Estimated by a model fitted to DFT

compound; symmetry; case; method; remark; result
4H-SiC; P63mc; Al on Si's site next to Cl on C's site; estimated HSE06; -; E_bind (EF = Ev + Eg/2, positive means attraction) 2.08 eV
GaAs (gallium monoarsenide); -; (Se(As) + W(Ga)) complex; estimated HSE06; shallow levels aren't counted; (1+/0) charge transition level above the VBM 0.88 eV
Si (elemental silicon); -; interstitial Pd diffusion, 2+ charge state; surrogate r²SCAN; -; migration barrier 0.63 eV
monoclinic zirconium(IV) oxide; -; (P(Zr) + Zn(Zr)) complex; ML-HSE06; -; E_bind (P(Zr)²⁺ + Zn(Zr)¹⁺ → (P(Zr)-Zn(Zr))³⁺, positive means attraction) 0.46 eV
alpha-SnO; P4/nmm; Hf on Sn's site next to K on Sn's site; surrogate HSE06; -; E_bind (p-type limit, EF = Ev, positive means attraction) 0.01 eV
α-aluminum(III) oxide; -; (La(Al) + Crᵢ) complex; surrogate HSE06; shallow levels aren't counted; (2+/1+) charge transition level above the VBM 3.56 eV
anatase (titanium(IV) oxide); -; (Sb(Ti) + Si(Ti)) complex; ML-estimated HSE06; shallow levels aren't counted; (2+/1+) charge transition level below the CBM 3.08 eV
monoclinic HfO2; P21/c; vacancy of O next to interstitial Cu; estimated HSE06; shallow levels aren't counted; (2−/3−) charge transition level above the VBM 5.59 eV
α-quartz silicon(IV) oxide; -; (Sb(Si) + Oᵢ) complex; estimated HSE06; shallow levels aren't counted; (1+/0) charge transition level above the VBM 2.07 eV
2H-moly disulfide; P6₃/mmc, No. 194; (La(Mo) + Fᵢ) complex; ML-estimated HSE06; -; E_bind (La(Mo)¹⁺ + Fᵢ¹⁻ → (La(Mo)-Fᵢ)⁰, positive means attraction) 1.14 eV
ZnS; F-43m; Ta migration by the interstitial mechanism, zinc-blende, charge +2; surrogate HSE06; -; migration barrier 1.2 eV
zinc-blende Si₀.₅Ge₀.₅; -; (P(Ge) + Cᵢ) complex, an ordered alloy; ML-estimated HSE06; -; E_bind (n-type limit, EF = Ec, positive means attraction) 1.4 eV
β-trisilicon tetranitride; -; (N(Si) + Oᵢ) complex; ML-predicted HSE06; -; E_bind (neutral defects, positive means attraction) 1.93 eV
wurtzite beryllium monoxide; P6₃mc, No. 186; (O(Be) + Crᵢ) complex; ML-predicted HSE06; shallow levels aren't counted; (1+/0) charge transition level above the VBM 4.18 eV
InGaZnO₄ (indium gallium zinc oxide); P2/m, No. 10; (Si(Ga) + Te(O)) complex, an ordered alloy; estimated HSE06; -; E_bind (neutral defects, positive means attraction) 0 eV
h-BN; P63/mmc; Li on B's site next to interstitial Mn; ML-estimated HSE06; -; E_bind (p-type limit, EF = Ev, positive means attraction) 2.31 eV
bixbyite In2O3; Ia-3; La on In's site next to Li on In's site; estimated HSE06; -; E_bind (neutral defects, positive means attraction) 0.79 eV
rhombohedral lanthanum aluminium oxide; -; (V(Al) + Cᵢ) complex; ML-HSE06; -; E_bind (neutral defects, positive means attraction) 8.01 eV
C-type yttrium sesquioxide; -; (Sc(Y) + Clᵢ) complex; estimated HSE06; shallow levels aren't counted; (1−/2−) charge transition level above the VBM 5.6 eV
AlN (aluminium nitride); -; (C(Al) + Te(N)) complex; ML-HSE06; -; E_bind (neutral defects, positive means attraction) 4.27 eV
rhombohedral lithium metatantalate; R3c, No. 161; interstitial Si diffusion, 2- charge state; ML-predicted r²SCAN; -; migration barrier 0.98 eV
tetragonal strontium titanium trioxide; I4/mcm, No. 140; interstitial Re diffusion, 1+ charge state; surrogate HSE06; -; migration barrier 2.09 eV
GaP (gallium monophosphide); -; (As(P) + Zn(Ga)) complex; surrogate HSE06; -; E_bind (n-type limit, EF = Ec, positive means attraction) 0.02 eV
InP (indium monophosphide); -; (Sc(In) + Hᵢ) complex; surrogate HSE06; -; E_bind (neutral defects, positive means attraction) 0.22 eV